Rough figures, taken from calculations and perturbed at random.

Method: approximate r²SCAN; property: energy relative to the main interface site (in place of Al, in the second atomic layer of In0.5Al0.5As); structure: Mn incorporated on Al or In sites at the In0.5Al0.5As/InP(001) heterojunction interface (1.43×10¹⁴ per cm²); value: about 0.0 eV.
Approximate r²SCAN predicts the energy relative to the main interface site (in place of Al, in the interior of In0.5Al0.5P) for Mg replacing Al, Ga or In at the interface of In0.5Al0.5P grown on (001) In0.5Ga0.5P (1.55×10¹⁴ per cm²) to be 0.13 eV.
Method: approximate HSE06; property: energy relative to the main interface site (in place of Ge, in the interior of Si0.25Ge0.75); structure: substitutional S on Ge or Si sites at the Ge/Si0.25Ge0.75(001) interface (1.59×10¹⁴ per cm²) (remark: the alloy is an ordered stand-in); value: 0.0 eV.
[approximate HSE06] The energy relative to the main interface site (in place of As, in the second atomic layer of GaAs) for S_As at the In0.25Ga0.75As/GaAs(001) interface (1.56×10¹⁴ per cm²) is 0.06 eV.
Note that the approximate HSE06 energy relative to the main interface site (in place of In, in the second atomic layer of In0.25Ga0.75N) for Sc incorporated on Ga or In sites at the In0.25Ga0.75N/GaN(0001) heterojunction interface (2.85×10¹⁴ per cm²) (remark: a nearly equal site gives another shift) is about -0.04 eV.
The approximate HSE06 value of the energy relative to the main interface site (in place of Ge, in the second atomic layer of Si0.5Ge0.5) for Tl in place of Ge or Si at the interface of Si0.5Ge0.5 on Si(110) (1.19×10¹⁴ per cm²) (remark: the alloy is an ordered stand-in) is about 0.0 eV.
